Surrogate-model predictions

formula	method	remark	work of separation [J m⁻²]
P3121 Te(10-10) on R-3m RbLuO2(0001)	estimated r²SCAN+rVV10	-	0.44
W2C(010) [Pbcn] on a SnSe(100) [Pnma] substrate	estimated r²SCAN+rVV10	this method failed a lab check: work of separation	2.08